Hint: K2Er2Ge3Se3S4 has an ML-estimated electron affinity E_A of 3.7 eV.